## AlZn on amorphous Al2O3
ML-DFT (r2SCAN) results
remark: a learned potential made the glass; this method failed a lab check
effective work function of the metal on the dielectric: 3.70 eV

## rhombohedral Ba<sub>3</sub>CaMg<sub>2</sub>W<sub>2</sub>O<sub>12</sub> (No. 160)
ML-DFT (r2SCAN) results
static dielectric constant: 26.4

## LaCu<sub>2</sub> on an AlP(001) substrate
ML-DFT (r2SCAN) results
energy per unit interface area: -0.64 J/m^2

## C14H4N4F6 (P-1)
ML-hybrid DFT (HSE06) results
predicted band gap: 3.07 eV

## cubic Y<sub>4</sub>Zr<sub>2</sub>Al<sub>6</sub>In<sub>3</sub> (No. 225)
ML-r2SCAN, quasi-harmonic to first order results
r2SCAN-calculated average linear thermal expansivity at T = 300 K: 11.7 10⁻⁶/K

## monoclinic Rb<sub>3</sub>NaFe<sub>2</sub>Cl<sub>8</sub> (No. 12)
ML-hybrid DFT (HSE06) results
electronic dielectric constant: 2.57

## (001) monoclinic PbZr<sub>4</sub>O<sub>8</sub> surface (No. 12)
ML-r2SCAN+U results
electron work function: 3.30 eV

## RbNaCa2Cl6 (R3)
ML-r2SCAN+rVV10 results
electron effective mass m*: 0.45 m_e

## film of Cmcm NbB(001) on F-43m BeSe(110)
ML-r2SCAN+rVV10 with HSE06 band edges results
remark: this method failed a lab check
n-SBH: 1.49 eV

## monoclinic Cs<sub>2</sub>BaF<sub>8</sub> (No. 12)
ML-DFT (r2SCAN) results
electron effective mass m*: 14.3 m_e

## CuMgP3O2N5 (P21/c), Ni on Mg's site
ML-r2SCAN with HSE06 band edges results
remark: further charges may be stable
donor level (+1/0) above E<sub>v</sub>: 0.53 eV

## glassy (Ta<sub>2</sub>O<sub>5</sub>)<sub>0.379</sub>(HfO<sub>2</sub>)<sub>0.409</sub>(Nb<sub>2</sub>O<sub>5</sub>)<sub>0.136</sub>(MgO)<sub>0.076</sub>
ML-r2SCAN+rVV10 results
remark: a learned potential made the glass
mass density: 7.27 g/cc